Estimates, from a fitted model

# ML-estimated incompressibility [GPa]; ML-estimated atomic volume Ω [Å³]
RuZrO4 (I41md) | 230 11.16
ZnP | 80 17.48
Si0.85Ge0.15O2 | 46 12.74
AlFe2N | 170 10.25
Al6N | 90 16.07
H2Cl | 4.6 16.70
MgZrCdGeN4 | 150 13.30
Mn5P0.9Al2.1 | 120 12.82
Lu3TaFe8 | 140 15.04
Nb3Sn0.873Ga0.027 | 160 18.42
SrKLiP2O7 | 48 13.86
FeH6C5O4 | 18 10.91
GaB4Mo3 | 250 10.30
Mg1.3Ni2Sn1.7 | 100 16.95
KSiHS3 | 16 23.3
DyZr4 | 75 24.7